Machine-learning estimates, not calculations

## zinc blende cadmium telluride, diffusion of interstitial Co, +3 charge state
ML-estimated r²SCAN results
migration barrier: 0.72 eV

## θ-aluminium oxide, diffusion of interstitial Pt, +1 charge state
ML-predicted r²SCAN results
migration barrier: 0.63 eV

## zinc blende indium(III) phosphide [F-43m, #216], La_In-Cd_In associate
ML-predicted HSE06 results
complex binding energy ((Cd_In–La_In) (q = 0) formed from Cd_In (q = -1) + La_In (q = 0) + h⁺, positive if bound): 0.14 eV

## rhombohedral lithium tantalate, diffusion of O-site Te via O vacancies, neutral
estimated r²SCAN results
migration barrier: 3.52 eV

## beta-silicon nitride, Zr_Si-O_N associate
ML-predicted HSE06 results
complex binding energy (neutral pair from neutral constituents, positive if bound): 1.13 eV

## hafnium dioxide [Pca2₁, #29], Si_Hf-Sc_Hf associate
estimated HSE06 results
complex binding energy ((Sc_Hf–Si_Hf) (q = +1) formed from Sc_Hf (q = 0) + Si_Hf (q = +1), positive if bound): 0.37 eV

## wurtzite gallium(III) nitride [P6₃mc, #186], Ca_Ga-C_Ga associate
surrogate HSE06 results
complex binding energy (Fermi energy at the conduction band edge, positive if bound): 1.17 eV

## InGaZnO4 [P2/m], O on Zn's site next to a vacancy of O, an ordered alloy
surrogate HSE06 results
remark: shallow levels aren't counted
(0/-) level relative to the valence band maximum: 2.91 eV

## cubic zinc(II) selenide, S_Se-Ge_Zn associate
ML-estimated HSE06 results
complex binding energy (neutral pair from neutral constituents, positive if bound): 0.38 eV

## SiC [P63mc], Ta migration by the interstitial mechanism, 4H, charge -1
estimated r²SCAN results
migration barrier: 2.22 eV

## garnet Y₃Al₅O₁₂, diffusion of interstitial In, +1 charge state
estimated r²SCAN results
migration barrier: 0.72 eV

## silicon-I, Se_Si-Sb_Si associate
ML-predicted HSE06 results
complex binding energy ((Sb_Si–Se_Si) (q = +1) formed from Sb_Si (q = +1) + Se_Si (q = 0), positive if bound): 0.65 eV